Predictions of a model fitted to DFT for materials that may not exist (not simulated directly)

Crystal & Method & Remark & Result \\
\hline
amorphous Ta84H8Pb8 oxide & ML-r2SCAN+rVV10 & a learned potential made the glass & Young's modulus E 81 GPa \\
melt-quenched amorphous Ag$_{33}$Se$_{50}$Te$_{17}$ & ML-r2SCAN+rVV10 & a learned potential made the glass & formation energy relative to the pure elements 0.00 eV/atom \\